Surrogate-model predictions

According to surrogate r2SCAN+rVV10, Si-terminated La2SiO5(010) covered by Tl(0001) (remark: this method failed a lab check: a work of adhesion's change between two substrates) has an ideal work of separation (W_sep) of 0.4 J m-2. At the surrogate r2SCAN+rVV10 level, a cubic Mo3Ga(110)/fcc Ag(111) junction shows a separation work of 2.9 J m-2. At the surrogate r2SCAN+rVV10 level, Fm-3m Cu(111) on Pnma GaO2H(100) (remark: this method failed a lab check: work of separation) shows a separation work of 0.6 J m-2. According to surrogate r2SCAN+rVV10, a hexagonal Ta4AlC3(0001)/hexagonal GaN(0001)B junction (remark: this method failed a lab check: work of separation) has a separation work of 4.1 J m-2. At the surrogate r2SCAN+rVV10 level, a L12 VIr3(110)/trigonal PtSe2(0001) junction shows a separation work of 2 J m-2. According to surrogate r2SCAN+rVV10, a fcc Cu(100)/triclinic Te3SeO8(001) junction (remark: this method failed a lab check: work of separation) has a separation work of 0.7 J m-2. According to surrogate r2SCAN+rVV10, a tetragonal CoSn2(101)/tetragonal ZnGa2S4(100) junction (remark: this method failed a lab check: work of separation) has a separation work of 0.7 J m-2. At the surrogate r2SCAN+rVV10 level, Pm-3m HoTl(110) on R-3c LaAlO3(10-14) (remark: this method failed a lab check: work of separation) shows a separation work of 2.1 J m-2. According to surrogate r2SCAN+rVV10, Fm-3m Na2S(111) on P4/nmm BiOI(001) has a separation work of 0.3 J m-2. According to surrogate r2SCAN+rVV10, Pm-3m YZn(111) on P63/mcm Ta5N6(0001) has a separation work of 3.5 J m-2. At the surrogate r2SCAN+rVV10 level, a hexagonal Ni3N(0001)/bcc Mo(110) junction shows a separation work of 5.4 J m-2. At the surrogate r2SCAN+rVV10 level, P4/mbm Hf3Si2(110) on F-43m ZnS(111)A (remark: this method failed a lab check: work of separation) shows a separation work of 2.5 J m-2. At the surrogate r2SCAN+rVV10 level, a tetragonal Ta2Si(112)/scheelite-type HfGeO4(103) junction (remark: this method failed a lab check: work of separation) shows a separation work of 3.3 J m-2. At the surrogate r2SCAN+rVV10 level, an α-MoGe2(001)/trigonal Li2ZrF6(10-11) junction (remark: this method failed a lab check: work of separation) shows a separation work of 0.3 J m-2. According to surrogate r2SCAN+rVV10, P4/mbm Ta3B2(110) on P63/mmc Sm(0001) has a separation work of 3.6 J m-2. According to surrogate r2SCAN+rVV10, a L12 HfIr3(110)/tetragonal AlGaAs2(112) [zincblende (110)] junction (remark: this method failed a lab check: work of separation) has a separation work of 3.7 J m-2. According to surrogate r2SCAN+rVV10, a fcc Rh(111)/cubic Ge(100) junction (remark: this method failed a lab check: work of separation) has a separation work of 3 J m-2. At the surrogate r2SCAN+rVV10 level, a B2 TiTc(111)/tetragonal VNi3(112) junction shows a separation work of 4.5 J m-2. At the surrogate r2SCAN+rVV10 level, Fm-3m LaMg3(110) on I-42d CuGaTe2(110) (remark: this method failed a lab check: work of separation) shows a separation work of 1.4 J m-2. At the surrogate r2SCAN+rVV10 level, an orthorhombic Ru2Si(001)/orthorhombic ZnSiN2(100) junction (remark: this method failed a lab check: work of separation) shows a separation work of 2.4 J m-2. At the surrogate r2SCAN+rVV10 level, a rhombohedral Ba2PCl(10-14)/chalcopyrite CuBS2(110) junction shows a separation work of 0.9 J m-2. At the surrogate r2SCAN+rVV10 level, a fcc Pt(111)/pyrite-type PdSb2(111) junction shows a separation work of 2.6 J m-2. At the surrogate r2SCAN+rVV10 level, a hexagonal Tb(10-10)/tetragonal TiSb2(110) junction shows a separation work of 2.7 J m-2. At the surrogate r2SCAN+rVV10 level, an orthorhombic Rh2S3(010)/cubic BAs(110) junction shows a separation work of 1.9 J m-2.